Surrogate-model predictions

wurtzite GaN [P63mc], native gallium interstitial next to a fluorine interstitial by estimated HSE06 hybrid DFT -> pairing energy for (F_i–Ga_i)^{+2} from F_i^{-1} + Ga_i^{+3} (energy cost of separating the pair) 2.25 eV